# Machine-learning estimates

Mo3Y4 (P6/mmm); ML-r2SCAN meta-GGA; absorption cross section per particle volume (C_abs/V) for a small sphere immersed in water, 700 to 1350 nm: 4.8 μm²/μm³
ScPt4Zn11 (P4/mmm); ML-r2SCAN meta-GGA; absorption cross section per particle volume (C_abs/V) for a small sphere immersed in water, 700 to 1350 nm: 3.9 μm²/μm³
CuZn2Sc6 (Immm); ML-r2SCAN meta-GGA; absorption cross section per particle volume (C_abs/V) for a small sphere immersed in water, 700 to 1350 nm: 5.4 μm²/μm³
PdNi2InTi2Y3 (Cmmm); ML-r2SCAN meta-GGA; absorption cross section per particle volume (C_abs/V) for a small sphere immersed in water, 700 to 1350 nm: 5.2 μm²/μm³
Hf2In2Ag2SbRh7 (P-62c); ML-r2SCAN meta-GGA; absorption cross section per particle volume (C_abs/V) for a small sphere immersed in water, 700 to 1350 nm: 4.9 μm²/μm³
SnGa2Sc2 (P4/mbm); ML-r2SCAN meta-GGA; absorption cross section per particle volume (C_abs/V) for a small sphere immersed in water, 700 to 1350 nm: 4.3 μm²/μm³
V7Sn3 (R3m); ML-r2SCAN meta-GGA; absorption cross section per particle volume (C_abs/V) for a small sphere immersed in water, 700 to 1350 nm: 3.6 μm²/μm³
Ta4Ti (C2/m); ML-r2SCAN meta-GGA; absorption cross section per particle volume (C_abs/V) for a small sphere immersed in water, 700 to 1350 nm: 3.5 μm²/μm³